{"compound": "interface of KxAg1−xNbO3 (x = 0.5) with SrZrO3 on a (001) BaTiO3 substrate", "method": "an ML model of a dielectric-dependent hybrid + spin-orbit coupling", "remark": "this method failed a lab check", "electron barrier from the first layer into the second [eV]": 2.41}
{"compound": "Be4 Te5 Zn1", "space_group": "R3m, #160", "method": "ML-r2SCAN+rVV10", "mean lattice thermal conductivity with one isotope of each element at 300 K by the Boltzmann equation in r2SCAN [W/(m K)]": 34}
{"compound": "CoAl(110) on YTaO4(010) (M′-fergusonite structure)", "method": "ML-r2SCAN+rVV10 with HSE06 band edges", "electron barrier [eV]": 1.10}
{"compound": "Cr1 O2 Zn1", "space_group": "P63/mmc, #194", "method": "ML-r2SCAN+U and HSE06", "static dielectric constant": 12.9}
{"compound": "As1 Fe1 O16 Ti6", "space_group": "Pmmm, #47", "method": "ML-r2SCAN+U, with PBEsol+U's ε∞", "static dielectric constant": 130}
{"compound": "SiAlOxNy glass (Si:Al = 61:39, O:N = 23:77)", "method": "ML-r2SCAN+rVV10", "remark": "a learned potential made the glass", "Young's modulus [GPa]": 220}
{"compound": "ScPt (110) on a cubic HfO2 (111) substrate", "method": "ML-r2SCAN+rVV10", "remark": "this method failed a lab check", "work of separation [J/m²]": 1.58}
{"compound": "interface of Ge with Si0.03125Ge0.875Sn0.09375 on a (110) Ge substrate", "method": "ML-HSE06 + spin-orbit coupling", "remark": "this method failed a lab check", "hole barrier from the first layer into the second [eV]": -0.19}